Estimated by a model fitted to DFT

| crystal | symmetry | system | functional | remark | result |
|---|---|---|---|---|---|
| monoclinic ZrO2 | P21/c | complex of lutetium substituting for zirconium and tungsten in place of one zirconium atom | ML-estimated HSE06 | shallow levels aren't counted | -1/-2 thermodynamic level (from VBM) 5.02 eV |
| 2H-WSe2 | P63/mmc | vacancy left by a missing W atom and the Ni_i defect on neighbouring sites | ML-HSE06 | shallow levels aren't counted | thermodynamic charge transition level (-1/-2) from the valence band 0.87 eV |
| HfZrO4 | Pc | Fe_Zr-Se_O complex, an ordered alloy | estimated HSE06 | shallow levels aren't counted | +3/+1 charge-state transition energy above the VBM 1.46 eV |
| α-Al2O3 | - | C on Al's site next to P on O's site | surrogate HSE06 | shallow levels aren't counted | transition level above valence band (0/-2) 5.46 eV |
| zinc-blende ZnSe | F-43m | In_Zn substitution next to Sc substituting for Zn | ML-estimated HSE06 | shallow levels aren't counted | energy of the +2/+1 transition above the valence band top 2.38 eV |
| 4H-SiC | P63mc | one C atom in place of a host Si atom and Zn on the C sublattice side by side | estimated HSE06 | shallow levels aren't counted | (-1/-2) level measured from the valence band maximum 2.14 eV |
| silicon | - | nearest-neighbour pair of an interstitial F atom and the Pd-on-Si substitution | estimated HSE06 | shallow levels aren't counted | (+1/0) level measured from the valence band maximum 0.62 eV |
| β-Ga2O3 | - | Li atom occupying a Ga site beside a Cu atom occupying a Ga site | surrogate HSE06 | shallow levels aren't counted | transition level above valence band (+2/+1) 0.34 eV |
| wurtzite GaN | - | In replacing a Ga atom paired with Sr substituting for Ga | ML-estimated HSE06 | shallow levels aren't counted | 0/-1 level, VBM-referenced 0.69 eV |
| wurtzite AlN | - | Ga_N-V_N complex | ML-HSE06 | shallow levels aren't counted | thermodynamic charge transition level (+5/+4) from the valence band 0.27 eV |
| germanium | - | complex of a substitutional vanadium impurity and a substitutional B impurity | ML-predicted HSE06 hybrid DFT | shallow levels aren't counted | ε(0/2-) − Ev 0.68 eV |
| baddeleyite-type HfO2 | - | B on Hf's site next to interstitial Li | estimated HSE06 | shallow levels aren't counted | transition level above valence band (-1/-2) 5.12 eV |
| hexagonal La2O3 | - | substitutional Mn on the La site immediately neighbouring the W_La substitutional defect | ML-predicted HSE06 | shallow levels aren't counted | transition level above valence band (-3/-4) 4.96 eV |
| tungstenite (WS2) | P63/mmc | Cd_W-Se_S complex | surrogate HSE06 | shallow levels aren't counted | E(-2/-3) − E_VBM 1.23 eV |
| cubic BN | - | complex of sulfur substituting for nitrogen and an extra, interstitial chlorine atom | ML-HSE06 | shallow levels aren't counted | ε(+1/0) above the valence band maximum 3.21 eV |
| InGaZnO4 | P2/m | hafnium replacing a gallium atom paired with a W_Zn substitution, an ordered alloy | ML-predicted HSE06 | shallow levels aren't counted | thermodynamic charge transition level (+3/+2) from the valence band 2.43 eV |
| anatase TiO2 | - | 1NN complex of Ni at an interstitial site with Ni at an interstitial site | ML-HSE06 | shallow levels aren't counted | ε(+4/+3) above the valence band maximum 2.24 eV |
| zinc-blende GaAs | F-43m | nearest-neighbor pair of an O_i interstitial and O at an As site | ML-HSE06 | shallow levels aren't counted | +1/-1 level relative to the VBM 0.95 eV |